ML estimates (not simulated directly).

ML-r²SCAN+rVV10 gives the dilute limit of Ru doping in hexagonal C (P6_3/mmc) a solution energy E_sol (elemental solute reference) of 5.32 eV. ML-r²SCAN gives a dilute Ba solute in Ru (P63/mmc) a solution energy E_sol (elemental solute reference) of 6.11 eV. ML-r²SCAN predicts that the dilute limit of Au doping in hexagonal Ti (P6_3/mmc) has a solution energy E_sol (elemental solute reference) of -0.86 eV. ML-r²SCAN gives a dilute Se solute in Cu (Fm-3m) a solution energy E_sol (elemental solute reference) of 0.71 eV. ML-r²SCAN predicts that the dilute limit of Ag doping in hexagonal Hf (P6_3/mmc) has a solution energy E_sol (elemental solute reference) of 0.45 eV. ML-r²SCAN gives a dilute Se solute in In (P63/mmc) a solution energy E_sol (elemental solute reference) of 0.00 eV. ML-r²SCAN gives the dilute limit of Mn doping in γ-Ni a solution energy E_sol (elemental solute reference) of -0.43 eV. ML-r²SCAN gives the dilute limit of Sn doping in face-centered cubic Pt a solution energy E_sol (elemental solute reference) of -1.45 eV. ML-r²SCAN predicts that a dilute Ag solute in Sn (I41/amd) has a solution energy E_sol (elemental solute reference) of 0.42 eV. ML-r²SCAN predicts that the dilute limit of Pd doping in hexagonal Zr (P6_3/mmc) has a solution energy E_sol (elemental solute reference) of -0.47 eV. ML-r²SCAN gives a dilute Ti solute in Y (I4/mmm) a solution energy E_sol (elemental solute reference) of 0.74 eV. ML-r²SCAN gives the dilute limit of Ti doping in face-centered cubic Al a solution energy E_sol (elemental solute reference) of -1.15 eV. ML-r²SCAN predicts that the dilute limit of Sn doping in cubic Ga (Fm-3m) has a solution energy E_sol (elemental solute reference) of 0.76 eV. ML-r²SCAN predicts that the dilute limit of Ti doping in cubic Ir (Fm-3m) has a solution energy E_sol (elemental solute reference) of -2.86 eV. ML-r²SCAN gives a dilute Ga solute in Pd (Fm-3m) a solution energy E_sol (elemental solute reference) of -2.02 eV.